A fitted model's guesses.

ML-r2SCAN+rVV10 run on C19H17BrO2 (space group P21) finished: predicted electronic band gap = 3.1 eV
ML-r2SCAN+U run on MoP2O7 (space group Pa-3) finished: incompressibility = 103 GPa
ML-r²SCAN run on Ni5Ge3 (space group Cmmm), neutral V_Ni, Ni-rich finished: formation enthalpy = 0.3 eV
ML-r²SCAN run on Y3Ga11 (space group Immm), (011) face finished: work function = 4.2 eV
ML-r2SCAN+rVV10 with HSE06 band edges run on monolayer MoSi2N4 on Ga(010) (remark: this method failed a lab check) finished: electron barrier height = 0.8 eV
ML-r2SCAN+rVV10 run on C11H10N2O2S2 (space group P-1), (13-1) face finished: ionization energy = 5.4 eV
ML-r²SCAN run on KLuMo2O8 (space group Pbcn) (remark: without LO-TO splitting) finished: ω_max(Γ) = 977 cm-1
ML-r²SCAN run on Cu3Ta2O8 (space group P21/c) finished: average linear thermal expansion coefficient at room temperature = 6 ppm/°C
ML-r2SCAN+rVV10 run on amorphous In44Ga34Zn22 oxide (remark: a learned potential made the glass) finished: Young's modulus (Y) = 106 GPa
ML-r2SCAN+rVV10 with HSE06 band edges run on Pnma TaVO5(101) on P-3m1 HfS2(0001) finished: valence band offset of TaVO5 with respect to HfS2 = -2.4 eV
ML-r²SCAN run on Mg8Au2Al (space group Imm2) finished: Drude plasma energy ħΩ_p = 5.4 eV
ML-r²SCAN run on Ag3ScO3 (space group P3) finished: electron band mass = 0.5 m_0
ML-r²SCAN run on Pr2Nb2Co5Si6Rh (space group Pmc21) finished: heat of formation = -0.7 eV per atom
ML-r2SCAN+U run on Ge11VO24 (space group Pmm2) (remark: without LO-TO splitting) finished: ω_max(Γ) = 869 cm-1
ML-HSE06 + SOC run on junction between AlN and Mg0.125Cd0.125Zn0.75O grown on Al0.1875Ga0.8125N(10−10) (remark: this method failed a lab check) finished: conduction band offset of Mg0.125Cd0.125Zn0.75O with respect to AlN = -1.6 eV
ML-r2SCAN with HSE06 band edges run on silver thiophosphate (Ag3PS4) (space group Pmn21), H_i, in the growth that favours it most (remark: further charges may be stable) finished: formation energy for EF in the middle of the band gap = 1.5 eV